These notes report only estimates from a machine-learned model of what the named methods would give, not calculations or measurements. Some random noise has been added.

According to ML-estimated r2SCAN, the dopant segregation energy for the Ta interstitial at the buried interface of Ni-covered SiGe(110) (remark: an idealized interface) equals -3.1 eV.
ML-estimated HSE06 puts the binding energy Eb (energy released on pairing) for neutral defects for the Sc_i-Sr_Al associate in aluminum nitride at 5.3 eV.
Using ML-estimated HSE06, we find that the binding energy (positive if they attract) (between neutral defects) for Te-site O adjacent to Cd-site Al (OTe–AlCd) in cadmium(II) telluride is 1.0 eV.
The table lists the ML-estimated r2SCAN dopant segregation energy (positive if the dopant prefers the semiconductor interior to every interface site) for a single S interstitial at the PtSi (MnP type)/Ge(110) interface (remark: an idealized interface) as -1.36 eV.
System: the (C_Ga + Mo_i) complex in beta-gallium(III) oxide; functional: ML-estimated HSE06; binding energy Eb (neutral pair from neutral constituents, energy released on pairing): 3.94 eV.
The table lists the ML-estimated r2SCAN segregation energy per atom (most stable interface position minus a position inside the semiconductor) for Te on the Si sublattice at the ZrGa/Si(110) interface (remark: an idealized interface) as -1.8 eV.
The predicted interfacial segregation energy for the Zr/Si(111) interface with As on a host lattice site (remark: an idealized interface), using ML-estimated r2SCAN, is about -1.21 eV.
Our ML-estimated HSE06 estimate of the binding energy Eb (neutral defects, energy released on pairing) for Se on Ge's site next to Se on Si's site in zinc-blende SiGe (F-43m, an ordered alloy) is about 1.89 eV.
For Be on Si's site next to interstitial vanadium in diamond cubic Si (Fd-3m), ML-estimated HSE06 gives the pair binding energy (energy released on pairing) for neutral pair from neutral constituents as 2.4 eV.
For reference, the ML-estimated HSE06 binding energy Eb for neutral pair from neutral constituents (energy cost of separating the pair) for selenium on a lattice site neighboring cadmium on a lattice site (Se_Si–Cd_Si) in silicon-I is 2.3 eV.
At the ML-estimated r2SCAN+rVV10 level, the relaxed separation work (lower of the values for leaving the impurity on the film or on the substrate) for HfO$_2$(-111) (baddeleyite type) coated with Au(001), with 6.9e14 atoms/cm² of Cr at the boundary (remark: this method failed a lab check: a work of adhesion's change between two substrates) is 1.55 J m-2.
Result for the Fe_i defect at the interface of GdSi (FeB type) on Si(110) (remark: an idealized interface), ML-estimated r2SCAN level, solute segregation energy (energy with the dopant at its preferred interface site less that with it in the semiconductor): -2.69 eV.
Density functional theory with ML-estimated HSE06 puts the interstitial binding energy (relative to the existing neutral cluster and a distant neutral interstitial, positive if bound) for diamond-cubic Ge (Fd-3m) containing one Fe atom in an interstitial position attached to the Mg2V cluster at 1.8 eV.
The ML-estimated r2SCAN number for the best-site segregation energy of the Yb (fcc)/Si(001) heterointerface hosting one Ge atom in place of a host Si atom (remark: an idealized interface) is -0.1 eV.
With ML-estimated r2SCAN+rVV10, the separation energy per unit area (after relaxation, impurity kept on the side that minimizes the energy) for the Au(111)/rutile-type RuO$_2$(110) interface after the addition of 9.4e14 Mn atoms per square centimetre (remark: this method has passed no lab check, and failed one on pairs that react) is 2.3 J m-2.
Density functional theory with ML-estimated r2SCAN+rVV10 puts the work of adhesion (energy per area to part the interface into relaxed surfaces, leaving the impurity where the energy is lower) for Cd(0001)/rhenium diboride-type ReB$_2$(10-10) with 5.6 atoms of B per square nanometre between film and substrate (remark: this method has passed no lab check, and failed one on pairs that react) at 1.58 J m-2.
The value we adopt for the ML-estimated r2SCAN+rVV10 relaxed work of separation of Ir(111) on V-terminated aluminium diboride-type VB$_2$(0001) with a sheet density of 1.1e15 S atoms per cm² trapped beneath the film (remark: this method has passed no lab check, and failed one on pairs that react) is 1.19 J m-2.
